Machine-learning estimates, not calculations

Within ML-r2SCAN+rVV10, the YPO4(100)/Cd(0001) interface (remark: this method failed a lab check: a work of adhesion's change between two substrates) is found to have a work of separation of 0.44 J/m².

the PbF2(111)/Al(001) interface was studied in ML-r2SCAN+rVV10 (remark: this method failed a lab check: a work of adhesion's change between two substrates), where its work of separation equals 0.95 J/m².

Cmcm TiSi2(001) grown on Pnma PdGe(101) was studied in ML-r2SCAN+rVV10, where its work of separation equals 2.4 J/m².

P6/mmm LaGa2(0001) grown on Imm2 Cu2GeTe3(101) was studied in ML-r2SCAN+rVV10, where its work of separation equals 2.22 J/m².

I4/mmm NbPd3(001) grown on I4/mmm Bi2O2Te(103) was studied in ML-r2SCAN+rVV10 (remark: this method failed a lab check: work of separation), where its work of separation equals 2.54 J/m².

Within ML-r2SCAN+rVV10, Pm-3m BaMoO3(110) grown on I41/amd YSi2(103) is found to have a work of separation of 1.15 J/m².

Within ML-r2SCAN+rVV10, Al3Sc(111) on LiF(001) (rock salt structure) (remark: this method failed a lab check: a work of adhesion's change between two substrates) is found to have a work of separation of 0.43 J/m².

Within ML-r2SCAN+rVV10, Fm-3m PbS(110) grown on F-43m NbFeSb(110) is found to have a work of separation of 2.1 J/m².